Estimates, from a fitted model

For each compound: ML-estimated elastic constant C12 [GPa]; ML-estimated bulk modulus [GPa]; ML-estimated elastic modulus [GPa]; ML-estimated linear expansion coefficient [ppm/K]; ML-estimated Debye temperature Θ_D [K]
OsCo: 210 315 399 7.2 431
Zr0.85Hf0.15C0.91: 100 221 402 6.9 664
cadmium nitride: 90 112 106 14 279
VNbTa: 140 193 135 7.0 274
Cs0.98Rb0.02: 2.3 2.01 1.88 61 40.0
GeO4Pb: 90 187 196 5.1 432
Pt0.15Ti0.85B1.97: 100 245 501 7.2 937
PdZn2: 90 119 105 16 291